Learned estimates of DFT results for known or invented materials (not calculations)

[ML-r2SCAN meta-GGA] amorphous aluminum magnesium oxide (Al0.76Mg0.24O1.38) (remark: a learned potential made the glass): predicted gap with tail states = 3.9 eV
[ML-r²SCAN+rVV10 with HSE06 band edges] orthorhombic LaAsTe (001) on top of kesterite Cu2ZnGeTe4 (100), lattice match 2: valence offset (film less substrate) = 0.0 eV
[an ML model of a learned potential] amorphous Se66Ta34 oxide: density = 4.7 g/cm³
[ML-r²SCAN+rVV10] amorphous La48Ni22Si16Y14 oxide (remark: a learned potential made the glass): Young's modulus = 85 GPa
[ML-r²SCAN+rVV10] hexagonal ordered K2.5Na0.5Sb in P6_3/mmc: predicted band gap = 0.7 eV
[ML-r²SCAN+U] triclinic Y7GeVW7O32 in P1, T/K = 300: isotopically pure lattice thermal conductivity = 3 W/(m K)
[ML-r²SCAN+rVV10 with HSE06 band edges] interface between Os (0001) and scheelite-type BaWO4 (001): electron barrier = 2.2 eV
[ML-r2SCAN meta-GGA] Zr5BiAs2 in I4/mcm, neutral Zr vacancy, Zr-rich: formation energy = 1.5 eV
[an ML model of a dielectric-dependent hybrid + SOC] LaLu0.25Al0.75O3–CaZrO3 heterointerface (substrate: SrGeO3(001)) (remark: this method failed a lab check): hole barrier from the first layer into the second = 0.6 eV
[ML-r²SCAN+rVV10] monoclinic VPBrClO4 in P2_1/m: electron effective mass = 6 electron masses
[ML-r²SCAN, quasi-harmonic to first order] rhombohedral ScHf4C2N in R-3m: mean linear thermal expansion at 300 K by r2SCAN = 6 10⁻⁶/K
[ML-r²SCAN+rVV10] tetragonal FrOH in I4/m: electron effective mass = 0.4 electron masses
[ML-r²SCAN+rVV10 with HSE06 band edges] Cu2MoS4 in I-42m, Mo vacancy, in the growth that favours it most (remark: further charges may be stable): formation energy with Fermi level in mid gap = 2.0 eV
[ML-DFT (PBEsol)] YIrPtGe2 in P4/nmm: phonon-limited resistivity at 300 K = 32 μΩ cm
[ML-r²SCAN+rVV10] K2NpBeI4F4 in P1: formation energy = -2.4 eV per atom
[ML-HSE06 + SOC] In0.375Al0.25Ga0.375Sb–Al0.875Ga0.125As0.6875Sb0.3125 heterointerface (substrate: GaSb(001)) (remark: this method failed a lab check): electron barrier from the first layer into the second = -0.1 eV
[ML-r²SCAN+rVV10] amorphous Se-Ge-Sb-Lu (42 at.% Ge, 6 at.% Sb and 2 at.% Lu, balance Se) (remark: a learned potential made the glass): formation energy = -0.2 eV/atom
[ML-r2SCAN meta-GGA] CsHgTl3 in I4mm: formation energy = -0.2 eV per atom
[ML-r²SCAN with hybrid band edges] a-Hf0.5Nb0.5O1.93N0.21/4H-SiC gate stack (remark: a learned potential made the glass; this method failed a lab check): electron barrier = -0.2 eV
[an ML model of a dielectric-dependent hybrid + SOC] Ba0.5Pb0.5SnO3/BaSnO3 on KTa0.25Nb0.75O3(001) (remark: this method failed a lab check): electron barrier from the first layer into the second = -0.2 eV
[ML-r²SCAN+rVV10] amorphous tantalum zirconium aluminum oxide (Zr/(Ta+Zr+Al) = 0.34, Al/(Ta+Zr+Al) = 0.31) (remark: a learned potential made the glass): density = 6.0 g/cm³
[ML-r²SCAN+rVV10] trigonal InScPbCl6 in P312: hole mass = 1.6 m_e
[ML-r2SCAN meta-GGA] orthorhombic Cu2TaGe2AsSe2 in Pca2_1: electron effective mass = 0.5 electron masses
[ML-r²SCAN+rVV10] amorphous S-Te-Se-Ge (17 at.% Te, 15 at.% Se and 11 at.% Ge, balance S) (remark: a learned potential made the glass): Young's modulus = 13 GPa
[ML-r²SCAN+rVV10 with HSE06 band edges] interface between NiAl (110) and A-type sesquioxide-type La2O3 (0001): electron barrier = 2.0 eV
[ML-r2SCAN meta-GGA] a-Al2O3 with a Lu3Ca overlayer (remark: a learned potential made the glass): unrelaxed work of separation = 3.7 J/m²
[ML-HSE06 hybrid DFT] monoclinic BiLi5O in P2_1/c: electronic permittivity = 6.7
[ML-HSE06 on a learned potential's paths] hexagonal GaInCd4O7 in P6_3/mmc, Va_Cd migration, ion charge: 2, path: the easiest: migration barrier = 1.0 eV
[ML-r²SCAN+rVV10] SiSSe4 in P1: formation energy = -0.3 eV per atom
[ML-GW (G₀W₀@r²SCAN)] MgHg2CdTe4 in I-42m: predicted band gap = 1.2 eV
[ML-r²SCAN with hybrid band edges] a-B0.9Y0.1O0.91N0.39/4H-SiC gate stack (remark: a learned potential made the glass; this method failed a lab check): electron barrier = 2.8 eV
[ML-r²SCAN+rVV10] fcc Cu (100)/cubic In2O3 (110) interface (remark: this method failed a lab check): work of separation = 1.7 J/m²